Estimated by a model fitted to DFT

P6₃/mmc Ru (0001)/P6/mmm HfB₂ (101̄1) interface / surrogate r2SCAN+rVV10 / work of separation 4.57 J m⁻²